orthorhombic NaBiSF$_{2}$ (No. 63) by ML-DFT-r2SCAN → static relative permittivity 36.8
hexagonal Rh$_{3}$VO$_{6}$ (No. 173) by ML-r2SCAN+U and HSE06 → static relative permittivity 15.7
tetragonal cesium tetrafluoroaluminate (No. 127) by ML-DFT-r2SCAN → static relative permittivity 6.46
rhombohedral ordered Mg$_{0.5}$Cd$_{0.5}$NiP$_{2}$O$_{7}$ (No. 160) by ML-DFT-r2SCAN → static relative permittivity 8.0
SrZn2As2 (P-3m1) by ML-DFT-r2SCAN → static relative permittivity 18.1
W3Mo2O15 (P21/m) by ML-r2SCAN+U and HSE06 → static relative permittivity 37.8
Sm2TiO5 (Cmc21) by ML-r2SCANh → static relative permittivity 14.7
trigonal BaCu$_{2}$FeH$_{8}$ (No. 164) by ML-DFT-r2SCAN → static relative permittivity 12.6
orthorhombic Gd$_{2}$OI$_{4}$ (No. 51) by ML-DFT-r2SCAN → static relative permittivity 10.5
HgO2 (Pa-3) by ML-r2SCANh → static relative permittivity 12.4
monoclinic Dy$_{3}$YCu$_{2}$S$_{6}$O$_{2}$ (No. 8) by ML-DFT-r2SCAN → static relative permittivity 19.0
monoclinic RbHg$_{2}$I$_{5}$ (No. 11) by ML-r2SCAN+rVV10 → static relative permittivity 14.3
CsC (P212121) by ML-r2SCAN and r2SCAN+rVV10 → static relative permittivity 7.4
trigonal ordered Mg$_{0.4}$Zn$_{0.6}$H$_{2}$O$_{2}$ (No. 164) by ML-r2SCAN and r2SCAN+rVV10 → static relative permittivity 5.96
Fe2Pb2Cl7F7 (P21) by ML-r2SCAN and HSE06 → static relative permittivity 9.7
orthorhombic CdHf$_{2}$O$_{5}$ (No. 63) by ML-r2SCANh → static relative permittivity 12.1
rhombohedral LiGeF$_{3}$ (No. 148) by ML-r2SCAN and r2SCAN+rVV10 → static relative permittivity 6.7
monoclinic Y$_{2}$GeTe$_{4}$ (No. 12) by ML-r2SCAN and r2SCAN+rVV10 → static relative permittivity 46.5
monoclinic Na$_{2}$NiO$_{3}$ (No. 12) by ML-r2SCAN+D4 → static relative permittivity 10.4
triclinic Rb$_{2}$CaMg$_{3}$Ga$_{2}$S$_{8}$ (No. 1) by ML-DFT-r2SCAN → static relative permittivity 8.6
rhombohedral CaNiO$_{3}$ (No. 148) by ML-r2SCAN+U → static relative permittivity 13.7
cubic ordered Mg$_{3}$Sb$_{1.5}$P$_{0.5}$ (No. 206) by ML-r2SCAN and r2SCAN+rVV10 → static relative permittivity 13.3
orthorhombic magnesium scandium sulfide (No. 62) by ML-r2SCAN+rVV10 → static relative permittivity 14.9
monoclinic Ag$_{2}$MgSiS$_{4}$ (No. 7) by ML-r2SCAN+rVV10 → static relative permittivity 7.6